Neither calculated nor measured, every value below is a machine-learned model's estimate of what the named method would find. Some random noise has been added.

The ML-predicted hybrid DFT (HSE06) pair binding energy (positive if bound) for neutral pair from neutral constituents for an arsenic substitutional on oxygen next to a boron substitutional on zinc in wurtzite zinc oxide is 2.0 eV.
Here the E$_{bind}$ (energy cost of separating the pair) for neutral pair from neutral constituents for the S–vacancy complex (S$_\text{Se}$–V$_\text{Se}$) in ZnSe (zinc monoselenide) is given by ML-predicted hybrid DFT (HSE06) as 0.8 eV.
For the pairing energy (neutral defects, > 0 is attractive) for the C–F complex (C_O–F_O) in zircon (ZrSiO₄), the ML-predicted hybrid DFT (HSE06) value is 3.40 eV.
In ML-predicted hybrid DFT (HSE06), the binding energy (positive if they attract) (between neutral defects) associated with a Fe substitutional on Zn next to interstitial Ti in zinc telluride ZnTe (F4̄3m) is 2.2 eV.
Estimated binding energy (positive if they attract) (between neutral defects) for the W-F pair (W_i–F_C) in 3C-SiC (ML-predicted hybrid DFT (HSE06)): about 3.96 eV.
According to ML-predicted hybrid DFT (HSE06), the binding energy Eb (neutral defects, positive if bound) for a complex of an interstitial W atom and an interstitial Pt atom in gallium(III) nitride (GaN) equals 2.6 eV.
Our ML-predicted hybrid DFT (HSE06) estimate of the association energy for neutral defects (isolated defects minus complex) for Cl on O's site next to Pt on In's site in bixbyite In2O3 (Ia-3) is -0.7 eV.
For reference, the ML-predicted hybrid DFT (HSE06) binding energy (positive if they attract) (between neutral defects) for the Ge_Zr–Cl_O center in zircon-type ZrSiO4 is 2.1 eV.
